Approximate values: calculated results with some random noise added.

Within the approximate r2SCAN approximation, the mean segregation energy ΔE_seg per point defect for a Σ5(310) grain boundary in Mo with a vacancy at the tight site in a 2-fold supercell takes the value -1.20 eV.
Modelling Mo Σ3(111) GB + V_Mo (loose site) with approximate r²SCAN (VASP, on a learned potential's structure, cutoff ev: 450, mesh ang: 32, semicore: True), one finds that the mean segregation energy ΔE_seg per point defect is -3.19 eV.
The predicted mean segregation energy ΔE_seg per point defect for the Cu Σ5(210) grain boundary with S at both interstitial site 1 and the loose substitutional site, using approximate r²SCAN (VASP, on a learned potential's structure, cutoff ev: 450, mesh ang: 32), is -0.9 eV.
The mean segregation energy ΔE_seg per point defect obtained with approximate r2SCAN for the second variant of the (11-23) grain boundary in ruthenium with sulfur occupying interstice 1 is about -3.2 eV.
Here the mean segregation energy ΔE_seg per point defect for a (20-21) grain boundary in Ru with interstitial C at site 2 is given by approximate r2SCAN as -1.2 eV.
Our approximate r2SCAN estimate of the mean segregation energy ΔE_seg per point defect for the S-doped Σ13(320) boundary of molybdenum (S in interstice 1, large-volume Mo site vacant, S substituted for Mo at the small-volume site) is -2.4 eV.
The mean segregation energy ΔE_seg per point defect obtained with approximate r2SCAN for a (11-24) grain boundary in Ru with interstitial O at site 1 is -1.6 eV.
The approximate r2SCAN result for the mean segregation energy ΔE_seg per point defect of the Ru (20-21) grain boundary with substitutional S at the tight site is -0.63 eV.
For a Σ9(221) grain boundary in Co with C in hole 1 and C in hole 3, the mean segregation energy ΔE_seg per point defect expected from approximate r²SCAN (Ansatz, mesh ang: 32) is about -0.85 eV.
The approximate r²SCAN (VASP, on a learned potential's structure, cutoff ev: 450, mesh ang: 32, semicore: True) number for the mean segregation energy ΔE_seg per point defect of Ru (10-13) GB (form 2) + tight-site vacancy is about -1.17 eV.
Estimated mean segregation energy ΔE_seg per point defect for a Σ13(134) Mo grain boundary with O at interstitial site 2 (approximate r²SCAN (VASP, on a learned potential's structure, mesh ang: 32)): -2.73 eV.
Applied to the S-doped Cu Σ9(221) grain boundary (small-volume substitutional site), approximate LDA (VASP, on a learned potential's structure, mesh ang: 32) gives the mean segregation energy ΔE_seg per point defect as about -0.43 eV.
For a Σ3(112) tungsten grain boundary with nitrogen segregated to interstitial site 1, the mean segregation energy ΔE_seg per point defect expected from approximate r²SCAN (Ansatz, on a learned potential's structure, mesh ang: 32, spin orbit: True) is about -2.05 eV.
The approximate r²SCAN (Ansatz, on a learned potential's structure, mesh ang: 32) mean segregation energy ΔE_seg per point defect for a Ru (10-13) grain boundary with interstitial C at site 1 and substitutional S at the loose site is -0.7 eV.
With approximate r2SCAN, the mean segregation energy ΔE_seg per point defect for a (10-12) grain boundary in Ru with O in hole 1 is -1.9 eV.
With the approximate r²SCAN (Ansatz, on a learned potential's structure, coarse mesh) functional, the mean segregation energy ΔE_seg per point defect for a (11-23) grain boundary in Ru with interstitial S at site 2 works out to -2.57 eV.
